Crystal	Symmetry	Case	Theory	Remark	Result
Ba3La2FeO9	P-3m1	-	ML-HSE06	-	estimated band gap 0.00 eV
a-SiAlOxNy (Si:Al = 67:33, O:N = 57:43)	-	-	ML-r²SCAN	a learned potential made the glass	static dielectric constant 7.27
Sr2AlO3Br	P21/c	-	ML-r²SCAN	-	mean lattice thermal conductivity with one isotope of each element at 300 K by the Boltzmann equation in r2SCAN 1.72 W/(m K)
Ir(111) coating on In2O3(11−20) (corundum type)	-	-	ML-r2SCAN+rVV10 with HSE06 band edges	-	electron barrier -0.07 eV
Y6Mg3Cd	P21/c	-	ML-r²SCAN	-	plasma frequency 1.52 eV
Sr4Ca3La3NiSn2	R-3m	Sn/Ni site exchange, charge: 0	ML-r²SCAN	-	energy to exchange two nearby atoms 1.03 eV
Cu8ZnAl2	P-1	(110) surface	ML-r²SCAN	-	work function 4.51 eV
Al0.875Ga0.125As0.3125Sb0.6875/AlxGa1−xAs (x = 0.6875), (001) orientation, at the in-plane lattice constant of Ge0.9Sn0.1	-	-	ML-HSE06 + spin-orbit coupling	this method failed a lab check	hole barrier from the first layer into the second 0.69 eV
melt-quenched amorphous Zn-Mg-Sn-O (cation ratio Zn:Mg:Sn = 56:23:21)	-	-	ML-r2SCAN+rVV10	a learned potential made the glass	density 5.41 g/cm³
V4Ge2CN(10-10)	P-3m1	-	ML-RPBE	-	adsorption energy of CH3 by RPBE 0.63 eV
a-Ge0.26As0.33Te0.1Se0.31	-	-	ML-r2SCAN+D3	a learned potential made the glass	formation energy -0.01 eV/atom
GaAl3P4	P-43m	P on the Al site	ML-r2SCAN with HSE06 band edges	further charges may be stable	transition level above valence band (0/-1) 2.18 eV